Values estimated by a neural network for materials that may not exist (not calculations)

According to ML-r²SCAN+rVV10, Na5Gd4Ge4O16F (space group I-4) has a shear modulus of 45.7 GPa.
At the ML-HSE06 + spin-orbit coupling level, In0.125Ga0.875As/Al0.9375Ga0.0625As on Al0.6875Ga0.3125As(110) (remark: this method failed a lab check) shows a VBM of the first layer relative to the second layer of 0.61 eV.
According to ML-r2SCAN, Cs2 O6 S3 (10-12) (space group P-62m) has a VBM depth below vacuum of 5.36 eV.
At the ML-r2SCAN level, Mg4Co3Au (space group P4/mmm) shows a formation energy of -0.04 eV atom⁻¹.
At the ML-r²SCAN with HSE06 band edges level, Sc5Sn3 on top of H-terminated diamond(111) (remark: this method failed a lab check) shows an electron injection barrier of 4.55 eV.
At the ML-r²SCAN+rVV10 level, I4 Ra4 Si1 (space group C2/m) shows a m_e* of 0.52 m0.
At the ML-HSE06 level, As1 Ca2 K1 O5 (space group I4/mcm) shows a predicted energy band gap of 4.24 eV.
According to ML-r2SCAN, a neutral vacant Ag site (Va_Ag) in Ag2 Hf1 O3 (space group P2_12_12_1) (Ag-rich regime) has a defect formation energy of 0.83 eV.